Surrogate-model predictions

estimated r2SCAN+rVV10 run on film of InP(110) on CdSnP₂(110) finished: work per unit area to separate the interface into two free surfaces = 1.64 J m⁻²
estimated r2SCAN+rVV10 run on P63/mmc Ru(10-10) on R-3m B(11-20) (remark: this method failed a lab check: work of separation) finished: work per unit area to separate the interface into two free surfaces = 4.46 J m⁻²
estimated r2SCAN+rVV10 run on film of CaMg₂Sb₂(0001) on AlF₃(0001) finished: work per unit area to separate the interface into two free surfaces = 1.1 J m⁻²
estimated r2SCAN+rVV10 run on film of HfIr₃(110) on Sr₃SnO(100) finished: work per unit area to separate the interface into two free surfaces = 2.73 J m⁻²
estimated r2SCAN+rVV10 run on film of Ti(0001) on Si(110) (remark: this method failed a lab check: work of separation) finished: work per unit area to separate the interface into two free surfaces = 3.94 J m⁻²
estimated r2SCAN+rVV10 run on film of LaZn₅(112̄1) on CaIr₂P₂(101̄0) (remark: this method failed a lab check: work of separation) finished: work per unit area to separate the interface into two free surfaces = 2.41 J m⁻²
estimated r2SCAN+rVV10 run on film of Cu₂SnTe₃(010) on NaBr(100) (remark: this method failed a lab check: work of separation) finished: work per unit area to separate the interface into two free surfaces = 0.21 J m⁻²
estimated r2SCAN+rVV10 run on film of LaTe(100) on Sr₃V₂O₈(011̄2) (remark: this method failed a lab check: work of separation) finished: work per unit area to separate the interface into two free surfaces = 0.91 J m⁻²
estimated r2SCAN+rVV10 run on film of TiAl(001) on Mo₂C(111) finished: work per unit area to separate the interface into two free surfaces = 4.83 J m⁻²
estimated r2SCAN+rVV10 run on film of HoMg(110) on CaWO₄(001) (remark: this method failed a lab check: work of separation) finished: work per unit area to separate the interface into two free surfaces = 1.4 J m⁻²
estimated r2SCAN+rVV10 run on Fm-3m Pd(111) on F-43m GaN(111)A (remark: this method failed a lab check: work of separation) finished: work per unit area to separate the interface into two free surfaces = 3.76 J m⁻²
estimated r2SCAN+rVV10 run on Y₂Si₂O₇(111) (thortveitite structure)–In(101) interface (remark: this method failed a lab check: a work of adhesion's change between two substrates) finished: reversible work per unit area to separate the interface into two free surfaces = 0.51 J m⁻²
estimated r2SCAN+rVV10 run on F-43m NiMnSb(111) on I4/mcm TlInTe2(100) (remark: this method failed a lab check: work of separation) finished: work per unit area to separate the interface into two free surfaces = 1.32 J m⁻²
estimated r2SCAN+rVV10 run on film of Co₂Si(001) on Sr₂PdO₃(001) (remark: this method failed a lab check: work of separation) finished: work per unit area to separate the interface into two free surfaces = 1.57 J m⁻²
estimated r2SCAN+rVV10 run on film of MoN(112̄0) on Ag₂SO₄(001) (remark: this method failed a lab check: work of separation) finished: work per unit area to separate the interface into two free surfaces = 1.87 J m⁻²
estimated r2SCAN+rVV10 run on film of CuAu₃(110) on NdPt₂(110) finished: work per unit area to separate the interface into two free surfaces = 3.28 J m⁻²
estimated r2SCAN+rVV10 run on film of HfN(100) on Tc(0001) finished: work per unit area to separate the interface into two free surfaces = 3.63 J m⁻²
estimated r2SCAN+rVV10 run on film of Cr₂AlC(101̄0) on Hf(0001) finished: work per unit area to separate the interface into two free surfaces = 3.3 J m⁻²
estimated r2SCAN+rVV10 run on film of Ti₃AlN(110) on KHoS₂(101̄4) (remark: this method failed a lab check: work of separation) finished: work per unit area to separate the interface into two free surfaces = 1.97 J m⁻²
estimated r2SCAN+rVV10 run on film of AgInS₂(110) on PbTe(110) finished: work per unit area to separate the interface into two free surfaces = 0.52 J m⁻²
estimated r2SCAN+rVV10 run on P63/mcm Hf5Al3N(10-10) on P63/mmc Ti2AlN(0001) finished: work per unit area to separate the interface into two free surfaces = 4.08 J m⁻²
estimated r2SCAN+rVV10 run on Pm-3m TbMg(110) on Pm-3m TiTc(110) finished: work per unit area to separate the interface into two free surfaces = 2.96 J m⁻²
estimated r2SCAN+rVV10 run on film of Ru(0001) on PbS(100) (remark: this method failed a lab check: work of separation) finished: work per unit area to separate the interface into two free surfaces = 2.07 J m⁻²
estimated r2SCAN+rVV10 run on film of NdMg₂(111) on tetragonal ZrO₂(101) (remark: this method failed a lab check: work of separation) finished: work per unit area to separate the interface into two free surfaces = 1.48 J m⁻²